Properties predicted by machine learning for real and hypothetical materials (not first-principles results):

the interface between W5Si3 and Si (001), with interfacial O was studied in ML-r²SCAN, where its γ_int equals 0.7 J/m2.
Within ML-r²SCAN, the interface between VPt3 and GaN (0001) is found to have a γ_int of 1.3 J/m2.
Within ML-r²SCAN, VPt2 on 3C-SiC(110) is found to have a γ_int of 1.7 J/m2.
Within ML-r²SCAN, the interface between NbNi3 and H-terminated diamond (110) is found to have a γ_int of 1.4 J/m2.
the interface between Mo and GaP (110) was studied in ML-r²SCAN, where its γ_int equals 1.2 J/m2.
Within ML-r²SCAN, PtGe2 on diamond(110) is found to have a γ_int of 4.1 J/m2.
Within ML-r²SCAN, VSi2 on β-Ga2O3(100) is found to have a γ_int of 0.9 J/m2.
the interface between Ti3SiC2 and GaSb (110) was studied in ML-r²SCAN, where its γ_int equals -0.4 J/m2.
Within ML-r²SCAN, the interface between NbRh and 3C-SiC (001) is found to have a γ_int of 1.3 J/m2.
Within ML-r²SCAN, the interface between ZrRu and ZnTe (001) is found to have a γ_int of 0.8 J/m2.
Within ML-r²SCAN, the interface between MgIr2 and H-terminated diamond (110) is found to have a γ_int of 0.7 J/m2.
Within ML-r²SCAN, the interface between Pd5B2 and ZnS (001) is found to have a γ_int of 1.1 J/m2.
Within ML-r²SCAN, ScRh on Ga2AsSb(110) is found to have a γ_int of 0.4 J/m2.
the interface between RuB2 and ZnO (10-10) was studied in ML-r²SCAN, where its γ_int equals 1.3 J/m2.
W on ZnS(110) was studied in ML-r²SCAN, where its γ_int equals 2.0 J/m2.
Within ML-r²SCAN, the interface between PdSn4 and GaN (0001) is found to have a γ_int of 1.3 J/m2.
Within ML-r²SCAN, PdSi on 6H-SiC(0001) is found to have a γ_int of 1.6 J/m2.
Within ML-r²SCAN, the interface between TiN and ZnS (001) is found to have a γ_int of 1.2 J/m2.
Within ML-r²SCAN, NbGe2 on InAlAs2(110) is found to have a γ_int of 1.2 J/m2.
Within ML-r²SCAN, the interface between VIr3 and InAlP2 (001) is found to have a γ_int of 0.8 J/m2.
Within ML-r²SCAN, the interface between Ni5Ga3 and β-Ga2O3 (100) is found to have a γ_int of 1.7 J/m2.
the interface between Ti3Pt5 and F-terminated diamond (110) was studied in ML-r²SCAN, where its γ_int equals -2.9 J/m2.
the interface between Rh3Te2 and AlGaN2 (0001) was studied in ML-r²SCAN, where its γ_int equals 1.6 J/m2.
the interface between ZrNi and 4H-SiC (0001) was studied in ML-r²SCAN, where its γ_int equals 1.3 J/m2.
Within ML-r²SCAN, the interface between V2B3 and O-terminated diamond (111) is found to have a γ_int of -4.1 J/m2.
the interface between Zr2Pd and GaN (000-1) was studied in ML-r²SCAN, where its γ_int equals -0.7 J/m2.
Within ML-r²SCAN, the interface between TaPd2 and AlAs (110) is found to have a γ_int of 0.7 J/m2.
Within ML-r²SCAN, the interface between TaN and BeTe (001) is found to have a γ_int of -0.9 J/m2.
Within ML-r²SCAN, the interface between ZrNi2Si2 and Ga2AsSb (001) is found to have a γ_int of 1.0 J/m2.
PtPb4 on H-terminated diamond(001) was studied in ML-r²SCAN, where its γ_int equals 0.7 J/m2.
Within ML-r²SCAN, the interface between Ca and GaAs (110) is found to have a γ_int of -3.1 J/m2.
the interface between W and H-terminated diamond (110) was studied in ML-r²SCAN, where its γ_int equals 2.7 J/m2.